Estimated by a model fitted to DFT

compound; case; method; binding energy of the -1 complex [eV]
monoclinic HfO2; single Mn interstitial in the first coordination shell of Li at an interstitial site; ML-predicted HSE06; 0.54